PdWB [Cmcm], (131) slab
functional: ML-r2SCAN
work function: 4.79 eV

ZrHf$_3$Si$_2$ [Fmm2]
functional: ML-r2SCAN
shear modulus: 108 GPa

Pt$_5$IrInN$_2$ [P4mm], (103) slab
functional: ML-RPBE
adsorption energy of H by RPBE: -0.56 eV

crystalline MoTiC$_2$ in contact with a-Al$_2$O$_3$, with 2 O/nm² at the interface
functional: ML-r2SCAN
remark: a learned potential made the glass; this method failed a lab check
effective work function: 5.04 eV

crystalline Ti$_3$Ag in contact with a-Al$_2$O$_3$
functional: ML-r2SCAN
remark: a learned potential made the glass
unrelaxed work of separation: 3.49 J/m²

ReTe$_2$Cl$_{12}$ [P-1]
functional: ML-r²SCAN+rVV10
formation energy: -0.83 eV/atom

CuBiCaTe$_2$S [Cmcm], Cu vacancy (V$_{Cu}$) diffusion, ion charge: 1, path: the easiest
functional: ML-HSE06 on a learned potential's paths
migration barrier: 0.47 eV

GdI$_7$ [P-1]
functional: ML-r²SCAN+rVV10
formation energy: -0.74 eV/atom

MoCr$_7$O$_{16}$ [Imma]
functional: ML-HSE06
estimated band gap: 0.00 eV

amorphous As31Te45Se24
functional: an ML model of a learned potential
density: 5.07 g/cm³

β-Al$_{0.75}$In$_{0.25}$GaO$_3$/β-Al$_{0.75}$In$_{0.5}$Ga$_{0.75}$O$_3$ heterojunction (substrate: β-Al$_{0.75}$Ga$_{1.25}$O$_3$(001))
functional: an ML model of a dielectric-dependent hybrid + spin-orbit coupling
remark: this method failed a lab check
hole barrier from the first layer into the second: -0.18 eV

ZrN (100)/single-layer WSi$_2$N$_4$
functional: ML-r²SCAN+rVV10 with HSE06 band edges
remark: this method failed a lab check
electron barrier: -0.05 eV